Predictions of a model fitted to DFT for known or invented materials.

We ran ML-r2SCAN+rVV10 on Ca2PbUS6 [R3] and found that its hole eff. mass is 2.01 mₑ.
We ran ML-DFT-r2SCAN on Cs3Sb2US6 [C2/m] and found that its hole eff. mass is 12.1 mₑ.
When TlNiB2O6 [Pnma] is calculated with ML-r2SCAN+U, the hole eff. mass is 1.73 mₑ.
We ran ML-r2SCAN+U on KNaMnSi4O10 [P-1] and found that its hole eff. mass is 25.3 mₑ.
We ran ML-r2SCAN+rVV10 on KRb5H6 [C2/m] and found that its hole eff. mass is 1.47 mₑ.
We ran ML-DFT-r2SCAN on Na2Pb2(CO3)3 [P-1] and found that its hole eff. mass is 3.8 mₑ.
We ran ML-DFT-r2SCAN on PbRuSnCeO8 [P-1] and found that its hole eff. mass is 3.00 mₑ.
We ran ML-DFT-r2SCAN on CdAu2P8 [P2_1/c] and found that its hole eff. mass is 0.38 mₑ.
We ran ML-r2SCAN+rVV10 on C12H24N6O6S4 [P-1] and found that its hole eff. mass is 9.6 mₑ.
We ran ML-r2SCAN+rVV10 on FeMg3Cs2Te2Se3 [P1] and found that its hole eff. mass is 11.2 mₑ.
We ran ML-r2SCAN+rVV10 on SbTeCl9 [Ima2] and found that its hole eff. mass is 4.0 mₑ.
We ran ML-r2SCAN+U on CdCu2O4 [P2/c] and found that its hole eff. mass is 3.01 mₑ.
When MoSc2O6 [I4_1/acd] is calculated with ML-DFT-r2SCAN, the hole eff. mass is 2.03 mₑ.
When TbBr2F [C2/c] is calculated with ML-DFT-r2SCAN, the hole eff. mass is 1.62 mₑ.
We ran ML-DFT-r2SCAN on SnMg4Si [R-3m] and found that its hole eff. mass is 0.323 mₑ.
We ran ML-r2SCAN+rVV10 on BiNpTeSeBr [C2/m] and found that its hole eff. mass is 1.63 mₑ.
We ran ML-DFT-r2SCAN on Rb3H2At [I4/mmm] and found that its hole eff. mass is 2.25 mₑ.
We ran ML-r2SCAN+rVV10 on CdIn2H20C28N12 [Imm2] and found that its hole eff. mass is 4.3 mₑ.
We ran ML-DFT-r2SCAN on Cu2(VO4)I [P21/m] and found that its hole eff. mass is 1.53 mₑ.
We ran ML-r2SCAN+rVV10 on Cd2BeTe2I2 [C2] and found that its hole eff. mass is 0.76 mₑ.
When RuK2Te3Se12 [R-3m] is calculated with ML-DFT-r2SCAN, the hole eff. mass is 1.78 mₑ.
We ran ML-r2SCAN+U+rVV10 on SnMnF5 [P4] and found that its hole eff. mass is 4.0 mₑ.
We ran ML-DFT-r2SCAN on Al2BaSi2O8 [P-1] and found that its hole eff. mass is 11.7 mₑ.
We ran ML-DFT-r2SCAN on CdHgRb2F6 [Fm-3m] and found that its hole eff. mass is 1.02 mₑ.
When BaP6O11 [P2_1] is calculated with ML-r2SCAN+U, the hole eff. mass is 3.8 mₑ.
When Tb2O7Se2 [P4_2/ncm] is calculated with ML-DFT-r2SCAN, the hole eff. mass is 2.28 mₑ.
We ran ML-DFT-r2SCAN on MnSr6N5 [P6_3/mcm] and found that its hole eff. mass is 10.7 mₑ.
We ran ML-r2SCAN+rVV10 on Li2Na3CsSb2 [P-1] and found that its hole eff. mass is 0.88 mₑ.
We ran ML-r2SCAN+rVV10 on Cd2YKTe3S [P3_121] and found that its hole eff. mass is 0.65 mₑ.
We ran ML-DFT-r2SCAN on NaMgWN3 [Pca21] and found that its hole eff. mass is 2.26 mₑ.
We ran ML-r2SCAN+rVV10 on Sm2RbCsSe2S2 [C2/m] and found that its hole eff. mass is 1.00 mₑ.
We ran ML-DFT-r2SCAN on Bi2DyO4F [Cmm2] and found that its hole eff. mass is 1.49 mₑ.